Estimated by a model fitted to DFT

HfZrO4 (Pc), Fe_Hf substitutional defect as a nearest neighbour of the Re_Zr substitutional defect, an ordered alloy by ML-HSE06 (remark: shallow levels aren't counted) → ε(-4/-5) above the valence band maximum 5.37 eV
HfO2 (Pca21), Be occupying one Hf site and substitutional Si on the Hf site on neighbouring sites by estimated HSE06 (remark: shallow levels aren't counted) → ε(+1/0) above the valence band maximum 0.94 eV
diamond cubic Si (Fd-3m), nearest-neighbor pair of a Fe interstitial and an extra, interstitial C atom by ML-estimated HSE06 (remark: shallow levels aren't counted) → transition level for +1/0 relative to the VBM 0.33 eV
zinc-blende CdTe, complex of O substituting for Te and a Mn_i interstitial by ML-estimated HSE06 (remark: shallow levels aren't counted) → transition level for +1/0 relative to the VBM 1.32 eV
3C-SiC, single Sb atom replacing C next to a vacancy left by a missing C atom by ML-predicted HSE06 (remark: shallow levels aren't counted) → +3/+1 thermodynamic level (from VBM) 1.07 eV
zinc-blende InP (F-43m), Na on In's site next to interstitial Cu by ML-predicted HSE06 (remark: shallow levels aren't counted) → transition level for 0/-1 relative to the VBM 0.15 eV
α-Al2O3, Nb_Al substitution beside Li at an Al site by ML-estimated HSE06 (remark: shallow levels aren't counted) → thermodynamic +1/0 level above the valence band 0.68 eV
h-BN (P63/mmc), single La atom replacing B directly beside substitutional Si on the B site by ML-HSE06 (remark: shallow levels aren't counted) → thermodynamic charge transition level (0/-1) from the valence band 3.82 eV
alpha-quartz SiO2 (P3221), Sn on the Si sublattice directly beside Fe substituting for Si by ML-predicted HSE06 (remark: shallow levels aren't counted) → +1/0 thermodynamic level (from VBM) 0.92 eV
wurtzite GaN (P63mc), complex of Zr substituting for Ga and interstitial Co by ML-predicted HSE06 (remark: shallow levels aren't counted) → transition level above valence band (+3/+2) 0.79 eV
monoclinic ZrO2, Ag on the Zr site next to a Sr atom occupying a Zr site by ML-estimated HSE06 (remark: shallow levels aren't counted) → transition level above valence band (0/-1) 0.8 eV
rhombohedral LaAlO3, complex of selenium substituting for oxygen and a Be_i interstitial by ML-predicted HSE06 (remark: shallow levels aren't counted) → ε(+2/0) referenced to the valence band edge 4.61 eV
2H-WS2 (P63/mmc), Hf on the W sublattice next to substitutional La on the W site by ML-HSE06 (remark: shallow levels aren't counted) → 0/-1 thermodynamic level (from VBM) 0.19 eV
InGaZnO4 (P2/m), complex of a vacant O site and the Cd_Ga substitutional defect at nearest-neighbour separation, an ordered alloy by ML-HSE06 (remark: shallow levels aren't counted) → thermodynamic +1/-1 level above the valence band 2.71 eV
β-Ga2O3, Ge on Ga's site next to interstitial Ga by estimated HSE06 (remark: shallow levels aren't counted) → ε(+4/+2) above the valence band maximum 3.11 eV
β-Si3N4, 1NN complex of B substituting for Si with the Ca-on-Si substitution by ML-estimated HSE06 (remark: shallow levels aren't counted) → 0/-1 level relative to the VBM 1.16 eV